Task: estimate the ML-r2SCAN+rVV10 result for the (01-12) surface plane of rhombohedral Co6Ge3S4Sn (R-3m).
Answer: work function 4.82 eV

Q: What does ML-r2SCAN+rVV10 give for a-Si–B–O–N (35 at.% Si, 1.8 at.% B, 44.2 at.% O and 19 at.% N) (remark: a learned potential made the glass)?
A: The density (d) is 2.47 g/cm³.